compound & functional & γ$_{int}$ [J/m²] \\
\hline
ScB$_{12}$/BeTe(001) & ML-DFT-r2SCAN & 1.5 \\
NbS/Si(111), with S segregation & ML-DFT-r2SCAN & 0.1 \\
ScCo on Ge(111) & ML-DFT-r2SCAN & -0.1 \\
Yb on diamond(001) & ML-DFT-r2SCAN & 2.8 \\
erbium dihydride/silicon(110) & ML-DFT-r2SCAN & 0.7 \\
Ni/Si(001), with Sc segregation & ML-DFT-r2SCAN & -1.3 \\
VRh on c-BN(001) & ML-DFT-r2SCAN & 3.3 \\
Ir/AlSb(001) & ML-DFT-r2SCAN & -0.3 \\